Learned estimates of DFT results for possibly hypothetical materials (not calculations).

Compound	Symmetry	Case	Method	Remark	Result
BaPTe$_3$	#14	(101) facet	ML-r2SCAN+rVV10	-	E$_{vac}$ − E$_{VBM}$ 5.04 eV
Tl₃TmF₆ (thallium thulium fluoride)	P2₁/c	-	ML-HSE06+D3	-	E$_f$ -2.83 eV per atom
VSe$_2$ contact to monolayer ZrSe$_2$	-	-	ML-r2SCAN+rVV10 with HSE06 band edges	this method failed a lab check	Schottky barrier to the conduction band 0.36 eV
Ca$_4$N$_2$HCl	#166	-	ML-r2SCAN+rVV10	-	E$_f$ -1.42 eV per atom
HfSc9In2	C2/m	(010) surface	ML-RPBE	-	CO adsorption energy using the revised PBE functional of Hammer, Hansen and Nørskov -3.30 eV
Ba$_2$Nb$_2$O$_7$	#176	-	ML-DFT (r2SCAN)	-	r2SCAN electronic dielectric constant 3.49
Pt (100) contact to monolayer MoSi$_2$N$_4$	-	-	ML-r2SCAN+rVV10	-	work per unit area to rigidly separate the interface 0.58 J m⁻²
tavorite-type LiCr(PO$_4$)F	-	-	ML-r2SCAN+rVV10	-	bulk modulus B 103 GPa
KGaCr2O8	C2/m	-	ML-hybrid DFT (HSE06)	-	high-frequency dielectric constant 3.17
HfV2F8	C2/m	(110) surface	ML-DFT (r2SCAN)	-	surface energy σ 0.61 J m⁻²
LiCa$_2$ScN$_2$	#160	-	ML-DFT (r2SCAN)	-	E$_f$ -1.10 eV per atom
melt-quenched amorphous In$_{0.4}$Si$_{0.37}$Se$_{0.12}$Ge$_{0.11}$	-	-	ML-r2SCAN+rVV10	a learned potential made the glass	energy of formation from the elements -0.07 eV per atom
BaSeO$_4$	#141	(100) facet, from the bulk band edges	ML-hybrid DFT (HSE06)	-	E$_{vac}$ − E$_{VBM}$ 8.63 eV
Pt$_3$Ga	#127	(310) facet	ML-DFT (r2SCAN)	-	vacuum work function 5.10 eV
In$_{0.375}$Al$_{0.375}$Ga$_{0.25}$P$_{0.9375}$Sb$_{0.0625}$/Cd$_{0.25}$Mg$_{0.75}$S$_{0.4375}$Se$_{0.5625}$ heterojunction, (001) orientation, at the in-plane lattice constant of GaAs	-	-	ML-HSE06 with spin–orbit coupling	this method failed a lab check	barrier height for electrons going from In$_{0.375}$Al$_{0.375}$Ga$_{0.25}$P$_{0.9375}$Sb$_{0.0625}$ to Cd$_{0.25}$Mg$_{0.75}$S$_{0.4375}$Se$_{0.5625}$ -0.17 eV
melt-quenched amorphous Si$_{0.58}$Al$_{0.31}$Ti$_{0.11}$O$_{1.85}$	-	-	ML-r2SCAN+rVV10	a learned potential made the glass	energy of formation from the elements -3.04 eV per atom
Rh (111)/YVO$_4$ (110) stack	-	-	ML-r2SCAN+rVV10	this method failed a lab check	interfacial cleavage energy 1.06 J m⁻²
melt-quenched amorphous As$_{0.95}$H$_{0.05}$ (mass density 3.118 g cm⁻³)	-	-	ML-r2SCAN+rVV10	a learned potential made the glass	E 90 GPa
F-43m AlP(111)A on Pnnm CaCl2(100)	-	-	ML-r2SCAN+rVV10 with HSE06 band edges	-	barrier height for holes going from AlP to CaCl$_2$ 2.55 eV
MnSnIr3O8	P6mm	-	ML-r2SCAN+U	without LO-TO splitting	highest phonon wavenumber at q = 0 (without LO–TO splitting) 677 cm-1
KBaPbTaO$_6$	#216	(110) facet	ML-DFT (r2SCAN)	-	E$_{vac}$ − E$_{VBM}$ 6.37 eV
Ti$_3$Co$_8$In	#156	(0001) facet	ML-RPBE	-	RPBE ΔE$_{ads}$(*S) -2.18 eV
Sr$_8$HfZr$_7$O$_{24}$	#2	(01$\bar{1}$) facet, from the bulk band edges	ML-hybrid DFT (HSE06)	-	E$_{vac}$ − E$_{VBM}$ 6.60 eV
nickel containing dissolved osmium at 800 kelvin	-	-	ML-DFT (r2SCAN)	-	segregation free energy at grain boundaries (ΔF$_{seg}$) -0.15 eV
Fe$_8$Ge$_2$B$_3$	#59	(102) facet	ML-RPBE	-	RPBE ΔE$_{ads}$(*C) 1.80 eV
NbNi$_2$Al$_3$	#123	-	ML-DFT (r2SCAN)	-	rigidity modulus 88 GPa
Cu (001)/polar orthorhombic hafnia-structured ZrO$_2$ (100) stack	-	-	ML-r2SCAN+rVV10 with HSE06 band edges	-	Schottky barrier to the conduction band 1.33 eV
Gd$_2$Zn$_{14}$Cu$_6$Pb	#71	(103) facet	ML-DFT (r2SCAN)	-	vacuum work function 4.02 eV
Cu (110) covered by MgCl$_2$ (0001), fit 3	-	-	ML-r2SCAN+rVV10	this method failed a lab check	work of separation (WoS) 0.39 J m⁻²
amorphous Al–Ti–Si–Ta–O (14.9 at.% Al, 12 at.% Ti, 6 at.% Si, 2.5 at.% Ta and 64.6 at.% O)	-	-	ML-r2SCAN+rVV10	a learned potential made the glass	E 116 GPa
PrSF (001) with a Cu$_3$TaSe$_4$ (110) overlayer	-	-	ML-r2SCAN+rVV10 with HSE06 band edges	4f levels left out	barrier height for holes going from Cu$_3$TaSe$_4$ to PrSF 1.44 eV
Sc$_5$Sn	#65	-	ML-DFT (r2SCAN)	-	bulk modulus B 63 GPa